Within ML-r2SCAN+rVV10, monolayer zirconium disulfide on a palladium ditelluride electrode is found to have a unrelaxed work of separation of 0.3 J/m².

Within ML-r²SCAN, Nb<sub>4</sub>Sm<sub>2</sub>N (Cmmm, orthorhombic) (remark: without LO-TO splitting) is found to have a top optical phonon of 523 cm-1.

Mg diffusing interstitially in Mg<sub>2</sub>CdTe<sub>3</sub> (Cc, monoclinic) (ion charge: 2, path: the easiest) was studied in ML-HSE06 on a learned potential's paths, where its migration barrier equals 0.7 eV.

the antimony–N-terminated diamond(110) interface was studied in ML-r2SCAN with HSE06 band edges (remark: this method failed a lab check), where its electron barrier equals 2.3 eV.

a MnCo<sub>3</sub>(21-30) slab (P6<sub>3</sub>/mmc, hexagonal) was studied in ML-r²SCAN, where its adsorption energy of CO by r2SCAN equals -1.9 eV.

a Sc<sub>8</sub>Mn<sub>3</sub>Nb<sub>2</sub>Ir<sub>7</sub>(011) slab (P2<sub>1</sub>/m, monoclinic) was studied in ML-r²SCAN, where its surface energy equals 1.9 J/m2.

Within ML-r2SCAN with HSE06 band edges, the CuGa<sub>2</sub>–O-terminated diamond(110) interface (remark: this method failed a lab check) is found to have an electron barrier of 3.9 eV.

Within ML-RPBE, the (0001) surface of NaRh3O6 (P63/m) is found to have an adsorption energy of O by RPBE of 3.5 eV.